We used a machine-learned model to estimate what the named method would give for every value below; these are not calculations or measurements. Some random noise has been added.

ML-r²SCAN relaxed separation energy per unit area for the Zn (0001)/Li2O (110) (antifluorite structure) interface with B at an areal density of 8.5 nm^-2 (remark: not checked against measurements): about 0.7 J/m2.
ML-r²SCAN predicts the relaxed separation work (lower of the values for leaving the impurity on the film or on the substrate) for Sb (0001) in contact with NaCl (001) (rock salt structure) across an interface containing F at a dose of 8.9e14 cm^-2 (remark: not checked against measurements) to be 0.2 J/m2.
Using ML-r²SCAN, we find that the relaxed work of separation (cost per unit area of detaching the film, with the impurity on the more favourable face) for Pb (111)/NaCl (001) (rock salt structure) with 5.6e14 atoms/cm² of O between film and substrate (remark: not checked against measurements) is 0.01 J/m2.
The entry for SiC (10-10) (4H structure) coated with CuAu (101), with S at a dose of 1.1e15 cm^-2 at the boundary (remark: not checked against measurements) records the ML-r²SCAN interfacial work of separation (both surfaces relaxed, impurity retained by the one that binds it more strongly) as 0.4 J/m2.
The work of separation obtained with ML-r²SCAN for an overlayer of CuZn (110) on Sr2TiO4 (001) (K2NiF4 structure) with O at 5.5 atoms per nm² at the buried interface (remark: not checked against measurements) is 0.55 J/m2.
In this work, the relaxed adhesion energy (work per area to split the interface, minimized over which surface keeps the impurity) for Ca-terminated CaSnO3 (010) (orthorhombic perovskite structure) covered first with 10.7 F atoms per square nanometre and then with Ag (111) (remark: not checked against measurements) at the ML-r²SCAN level is about 0.92 J/m2.
The ML-r2SCAN+rVV10 functional places the relaxed film-substrate work of separation for the TiAl (101)/CaF2 (111) (fluorite structure) boundary decorated with a sheet density of 5.9e14 O atoms per cm² (remark: this method failed a lab check: a work of adhesion's change between two substrates) at about 0.4 J/m2.
The ML-r2SCAN+rVV10 data give the separation energy per unit area (after relaxation, impurity kept on the side that minimizes the energy) for the Ta (110)/TiB (101) (FeB structure) interface after the addition of a sheet density of 1.3e15 B atoms per cm² (remark: this method has passed no lab check, and failed one on pairs that react) as 5.1 J/m2.
With ML-r²SCAN, the work of separation (relaxed separated slabs minus the joined interface, per unit area, with the impurity on its preferred side) for an overlayer of Cu3Au (111) on Al-terminated Ti2AlN (0001) (211 MAX structure) with B at 0.12 monolayer coverage at the buried interface (remark: not checked against measurements) is about 2.5 J/m2.
Going by ML-r2SCAN+rVV10, the relaxed adhesion energy (work per area to split the interface, minimized over which surface keeps the impurity) for the Pt (111)/Al2SiO5 (001) (andalusite structure) junction incorporating 9.0e14 F atoms per square centimetre (remark: this method failed a lab check: a work of adhesion's change between two substrates) should be about 1.54 J/m2.
Checked the ML-r²SCAN work of separation (relaxed separated slabs minus the joined interface, per unit area, with the impurity on its preferred side) for Rh (001) on HfO2 (100) (polar orthorhombic hafnia structure) with 4.0 atoms of P per square nanometre where the two meet (remark: not checked against measurements) and got 0.4 J/m2.
